N14 Sr3 Zn6 Zr6 (Pc, No. 7), at 300 K / ML-r2SCAN / phonon thermal conductivity of the isotopically pure crystal 3.1 W/(m K)
Gd1 K1 O12 V4 (P2₁/c, No. 14), at 300 K / ML-r2SCAN / phonon thermal conductivity of the isotopically pure crystal 1.2 W/(m K)
CrTiO2N (P-1) / ML-r2SCAN / isotopically pure average lattice thermal conductivity at 300 K (r2SCAN, BTE) 20 W/(m K)
Ge2 O11 Ta2 Ti1 (C2/c, No. 15), at 300 K / ML-r2SCAN / phonon thermal conductivity of the isotopically pure crystal 7 W/(m K)
Ge2 La2 Se7 (C2, No. 5), temperature: 300 / ML-r2SCAN / isotopically pure average lattice thermal conductivity at 300 K (r2SCAN, BTE) 0.7 W/(m K)
InGe2W3Se6S8 (C2), temperature: 300 / ML-r2SCAN+rVV10 / isotopically pure average lattice thermal conductivity at 300 K (r2SCAN, BTE) 5 W/(m K)
H8 Ir1 La1 Li2 (P3̄, No. 147), at 300 K / ML-r2SCAN / phonon thermal conductivity of the isotopically pure crystal 2.8 W/(m K)
DyO(NO3) (Aem2), temperature: 300 / ML-r2SCAN / isotopically pure average lattice thermal conductivity at 300 K (r2SCAN, BTE) 2.0 W/(m K)
B1 Nb1 O4 (I4₁/amd, No. 141), at 300 K / ML-r2SCAN+U / phonon thermal conductivity of the isotopically pure crystal 41 W/(m K)
SrAsO₄·H₂O (P1̄, No. 2), at 300 K / ML-r2SCAN / phonon thermal conductivity of the isotopically pure crystal 1.9 W/(m K)
AgInCr₄S₈ thiospinel, at 300 K / ML-r2SCAN / phonon thermal conductivity of the isotopically pure crystal 8 W/(m K)
Al1 Sb1 Se5 Sr2 (Cmc2₁, No. 36), at 300 K / ML-r2SCAN+rVV10 / phonon thermal conductivity of the isotopically pure crystal 1.0 W/(m K)
Cr1 F6 K2 Mg1 (P1, No. 1), at 300 K / ML-r2SCAN+U / phonon thermal conductivity of the isotopically pure crystal 1.6 W/(m K)
BiAl(BO3)2 (R-3c), at 300 K / ML-r2SCAN / phonon thermal conductivity of the isotopically pure crystal 7 W/(m K)
Ga6 Se2 Te3 Zn4 (P1, No. 1) / ML-r2SCAN / isotopically pure average lattice thermal conductivity at 300 K (r2SCAN, BTE) 6 W/(m K)
B1 Lu1 O5 Si1 (P3₁, No. 144), at 300 K / ML-r2SCAN / phonon thermal conductivity of the isotopically pure crystal 4 W/(m K)